Predictions of a model fitted to DFT (not calculations).

Calculations on Ba$_2$LuZrHO$_5$ (Pmma) (300 K) with ML-DFT (r2SCAN) yield a frequency at 90% cumulative lattice thermal conductivity of 224 cm-1. Calculations on Ca$_3$Ag$_2$Pd$_7$ (R$\bar{3}$m) with ML-DFT (r2SCAN) yield a stiffness coefficient c$_{11}$ of 160 GPa. With ML-DFT (r2SCAN), we obtain for CaFe$_2$F$_8$ (Ia$\bar{3}$d) a T$_D$ derived from the average phonon frequency of 523 K. Calculations on CuMoO$_2$(GeO$_4$) (P2$_1$/c) with ML-r²SCAN + spin-orbit coupling yield a r²SCAN energy gap with spin-orbit interaction of 1.6 eV. Calculations on Cd3YMn2O8 (No. 1) with ML-r²SCAN+U and HSE06 yield a largest electromechanical coupling k_t² of 3.1 %. With ML-DFT (r2SCAN), we obtain for Sr$_2$ScRh$_4$Ga$_3$ (R3) a volume per atom of 20 Å³ per atom. With ML-DFT (r2SCAN), we obtain for BaSrCaWO$_6$ (Pc) (300 K) a lattice thermal conductivity at a grain size of 100 nm of 1.3 W m-1 K-1. With ML-DFT (r2SCAN), we obtain for Cu5Si2S (P21/m) a stiffness coefficient c$_{33}$ of 150 GPa. Calculations on Ba$_2$NiGe$_2$ (P2$_1$/m) with ML-DFT (r2SCAN) yield a Fermi-level density of states of 0.55 per eV per atom. With ML-r²SCAN+rVV10 shifted to the HSE06 gap, we obtain for ZnInGaTeS3 (P2/m) a long-wavelength birefringence of 0.11. Calculations on InB$_2$Ir$_8$Pt$_4$Rh$_3$ (Cmcm) with ML-DFT (r2SCAN) yield a v$_m$ of 2.8 km/s. With ML-DFT (r2SCAN), we obtain for Ir$_3$In$_2$Sn$_2$ (C2/m) a spectral extent of optical hyperbolicity of 0.00 eV. Calculations on Y$_4$GaCrS$_9$ (Aea2) with ML-DFT (r2SCAN) yield a non-SOC r2SCAN band gap of 1.7 eV. Calculations on Vac$_{Pd}^{0}$ in MgPdBi$_2$ (Amm2) (Pd-rich limit) with ML-DFT (r2SCAN) yield a defect formation energy (no ionic relaxation) of 1.2 eV. Calculations on Os(0001) on Ti-ended Ti2AlC(0001) (211 MAX structure) with ML-r²SCAN+rVV10 (remark: this method failed a lab check) yield a work of adhesion (capped at twice the metal surface energy) of 6 J m⁻². Calculations on Ru9Ag (Cm) with ML-DFT (r2SCAN) yield a magnitude of the spin polarisation P at the Fermi energy of 2 %. Calculations on Li$_6$AcSb$_3$ (R$\bar{3}$m) with ML-DFT (r2SCAN) yield a polaron-renormalized hole effective mass of 0.4 mₑ. With ML-DFT (r2SCAN), we obtain for Lu$_2$Cu$_2$O$_5$ (P4$_2$/m) a maximum phonon frequency of 646 cm-1. With ML-DFT (r2SCAN), we obtain for Ni$_2$Rh$_7$Al$_2$ (C2/m) a plasmonic quality factor −ε$_1$/ε$_2$ at 633 nm of 0.6. With ML-DFT (r2SCAN), we obtain for SmZn$_2$Ge$_2$ (I4/mmm) a reflectance at the dip minimum of 53 %. Calculations on F$_8$PdAu$_2$ (C2/m) with ML-DFT (r2SCAN) yield a visible light transmission (VLT) through a 10 nm film of 70 %. Calculations on palladium metaarsenate (C2/c) with ML-r²SCAN + spin-orbit coupling yield a valence-band spin splitting Δ$_v$ of 0.0 meV. Calculations on ordered K$_{0.5}$Na$_{0.5}$F (R$\bar{3}$m) with ML-DFT (r2SCAN) yield a binding energy of the hole polaron of 493 meV. With ML-r²SCAN+rVV10, we obtain for Zr$_2$SbS$_{10}$ (P2$_1$2$_1$2) a minimum lattice contribution to the thermal conductivity of 0.50 W m-1 K-1.